Machine-learning estimates, not calculations

FeCo(110)/YGe3(021) interface
functional: ML-predicted r²SCAN+rVV10
work of separation: 3 J/m²

PdCu3(111)/Co2FeAl(111) interface
functional: ML-predicted r²SCAN+rVV10
work of separation: 3.24 J/m²

interface between Al(001) and anti-rutile-structured Ti2N(111)
functional: ML-predicted r²SCAN+rVV10
remark: this method has passed no lab check, and failed one on pairs that react
work of separation: 2.83 J/m²

I4/mmm In(101) on C2/c Pd5B2(100)
functional: ML-predicted r²SCAN+rVV10
work of separation: 2.8 J/m²

WN(10-12)/BP(100) interface
functional: ML-predicted r²SCAN+rVV10
remark: this method failed a lab check: work of separation
work of separation: 3.98 J/m²

interface between Zr(0001) and scheelite-structured CaMoO4(112)
functional: ML-predicted r²SCAN+rVV10
remark: this method failed a lab check: a work of adhesion's change between two substrates
work of separation: 2.7 J/m²

ZrRu(100)/MgPd(110) interface
functional: ML-predicted r²SCAN+rVV10
work of separation: 3.08 J/m²

P4/nmm BiOI(001) on Fm-3m Na2S(111)
functional: ML-predicted r²SCAN+rVV10
work of separation: 0.25 J/m²

Nb2GaC(0001)/BP(111)B interface
functional: ML-predicted r²SCAN+rVV10
remark: this method failed a lab check: work of separation
work of separation: 3.91 J/m²

interface between Ta(110) and C40-structured TaSi2(0001)
functional: ML-predicted r²SCAN+rVV10
remark: this method has passed no lab check, and failed one on pairs that react
work of separation: 5.26 J/m²

Nb(100)/Pt2Ge3(001) interface
functional: ML-predicted r²SCAN+rVV10
work of separation: 3.91 J/m²

FePd(101)/RuAl(110) interface
functional: ML-predicted r²SCAN+rVV10
work of separation: 3.98 J/m²

Pa-3 ZnSe2(100) on F-43m CdSe(110)
functional: ML-predicted r²SCAN+rVV10
work of separation: 0.41 J/m²

hexagonal BN(0001)/Bi4Te3(10-11) interface
functional: ML-predicted r²SCAN+rVV10
work of separation: 0.19 J/m²

I-4 ZnAl2Se4(001) on P21/c Ca3WO6(001)
functional: ML-predicted r²SCAN+rVV10
work of separation: 1.56 J/m²

Fm-3m Ac(111) on Pm-3n V3Sn(111)
functional: ML-predicted r²SCAN+rVV10
work of separation: 2.57 J/m²